Estimates, from a fitted model

Columns: ML-estimated refraction index; ML-estimated formation enthalpy [eV/atom]
Tl2GeBr6 = 2.16 -0.8
tetragonal Hg0.8Ba2Ca2Cu3.2O8.13 (space group P4/mmm, No. 123) = 2.63 -1.9
GeH8V2F6 = 1.56 -1.4
BaPH3O5 = 1.60 -2.2
H9C2N5 = 1.60 -0.09
RbMnCl3 = 1.67 -1.9
H2Se (selane) = 1.84 -0.06
Cs2Sb8O13 = 2.04 -1.6
BeLi2Cl4 (beryllium lithium chloride) = 1.60 -2.0
Ca0.1013Fe0.3038Sr0.336Ba0.259F2 = 1.49 -3.6
Cs2CeCl5.88Br0.12 = 1.73 -2.3
Cs4PdPtCl10 (cesium palladium platinum chloride) = 1.76 -1.5
Dy(InO2)3 = 2.01 -2.4
Mg2CaWN4 (magnesium calcium tungsten nitride) = 2.24 -1.1
ordered Mg0.5Zn0.5GeO3 = 1.84 -2.2
Ba0.32Mn0.0264Co0.3036Ni0.35F2 = 1.53 -2.9